Machine-learning estimates for known or invented materials

ML-r2SCAN+rVV10 run on amorphous silicon yttrium oxynitride (Y/(Si+Y) = 0.39, N/(N+O) = 0.55) (remark: a learned potential made the glass) finished: elastic modulus (E) = 138 GPa
ML-r2SCAN run on Bi2Pd15Y3 (I-4m2) finished: shear modulus = 45 GPa
ML-r2SCAN run on Rb2CVO4 (Pmn21), (110) surface finished: surface energy σ = 0.3 J/m²
an ML model of a dielectric-dependent hybrid + spin-orbit coupling run on β-Al0.25In0.5Ga1.25O3/β-In0.25Ga1.75O3 on β-Al1.25Ga0.75O3(010) (remark: this method failed a lab check) finished: conduction band offset E_c(β-In0.25Ga1.75O3) − E_c(β-Al0.25In0.5Ga1.25O3) = 0.1 eV
ML-r2SCAN+rVV10 run on a-La0.46Ta0.19Al0.19Zr0.16O1.77 (remark: a learned potential made the glass) finished: elastic modulus (E) = 97 GPa
ML-r2SCAN run on O3PdSr (Pbca) finished: ε(0) = 14
ML-r2SCAN+rVV10 run on amorphous silicon niobium oxynitride (Nb/(Si+Nb) = 0.21, N/(N+O) = 0.2) (remark: a learned potential made the glass) finished: ΔE_form = -2.5 eV per atom
ML-r2SCAN+rVV10 with HSE06 band edges run on Cd3HgSe4 (Pmn21), H_i defect (remark: further charges may be stable) finished: (+/0) CTL above the VBM = 1.1 eV
ML-r2SCAN with HSE06 band edges run on VFe deposited on GaAs(110) (remark: this method failed a lab check) finished: n-SBH = 0.5 eV
ML-r2SCAN with HSE06 band edges run on MgCu2 deposited on Ga2AsSb(001) (remark: this method failed a lab check) finished: n-SBH = 0.0 eV
ML-r2SCAN run on Ga12Ti (I4/mmm) finished: formation energy from the elements = 0.0 eV per atom
ML-r2SCAN run on BaMg2Si2 (P21/m) finished: shear modulus = 38 GPa
ML-r2SCAN+rVV10 with HSE06 band edges run on P63/mmc Ti2AlN(0001) on P63mc GaN(10-10) (remark: this method failed a lab check) finished: n-SBH = 0.8 eV
ML-r2SCAN+rVV10 run on AlPt8 (I4/mmm) finished: bulk modulus B_0 = 275 GPa
ML-HSE06 + spin-orbit coupling run on interface of GaAs1−xSbx (x = 0.5) with In0.25Al0.75As0.875Sb0.125 on GaAs(001) (remark: this method failed a lab check) finished: valence band offset E_v(GaAs0.5Sb0.5) − E_v(In0.25Al0.75As0.875Sb0.125) = 0.7 eV
ML-HSE06 run on CoO6TaTi (P42nm) finished: ε_∞ = 5.9
ML-HSE06 + spin-orbit coupling run on interface of InxGa1−xP (x = 0.4375) with InxAl1−xP (x = 0.25) on InAs0.6875Sb0.3125(001) (remark: this method failed a lab check) finished: valence band offset E_v(In0.4375Ga0.5625P) − E_v(In0.25Al0.75P) = 0.3 eV
ML-r2SCAN run on HfNi16O32Ti7 (C2/m), (20-3) facet finished: surface energy σ = 1.4 J/m²
ML-r2SCAN+rVV10 run on AlNaTe2 (I-42d), neutral V_Na defect, Na-rich finished: energy of formation = 2.4 eV
ML-r2SCAN with HSE06's shift run on amorphous Al56Ta37Zr7 oxide (remark: a learned potential made the glass; this method failed a lab check) finished: estimated Tauc optical gap = 4.9 eV
ML-HSE06 run on Ga7K2P9Zn2 (Imm2), Sb_K defect (remark: further charges may be stable) finished: (0/-) CTL above the VBM = 1.4 eV
an ML model of a learned potential run on amorphous As67Sr33 oxynitride with 27% N finished: density = 4.2 g/cm^3
ML-r2SCAN+rVV10 run on a-Bi0.74Y0.14Ta0.07Si0.05O1.59 (remark: a learned potential made the glass) finished: density = 7.9 g/cm^3
ML-r2SCAN run on Ir4GaGe3 (Pm) finished: shear modulus = 69 GPa
ML-r2SCAN+rVV10 run on Zn(0001)–SrO(110) (rock salt structure) interface (remark: this method failed a lab check) finished: work of separation = 1.3 J/m²
ML-r2SCAN run on F8K3Pa (C2) finished: high-frequency dielectric constant ε_∞ (r2SCAN) = 2.2
ML-r2SCAN+rVV10 run on GaHg2ITe3 (Pmn21) finished: formation energy from the elements = -0.3 eV per atom
ML-r2SCAN run on Ca2Sn3O8 (P4332) finished: formation energy from the elements = -2.3 eV per atom
ML-r2SCAN with HSE06 band edges run on AgBiCa2S4 (Fmm2), Ag_Ca defect, in the growth regime where the defect forms most readily (remark: further charges may be stable) finished: E_form (E_F at midgap) = 0.0 eV
ML-r2SCAN run on Ag4Al3Zn (I4/mmm) finished: bulk modulus B_0 = 105 GPa
ML-r2SCAN run on Ag3Ge2 (Cmcm) finished: shear modulus = 20 GPa
ML-r2SCAN+rVV10 run on I41/amd ZrSiO4(100) on Cmce FeSi2(010) (remark: this method failed a lab check) finished: work of separation = 1.4 J/m²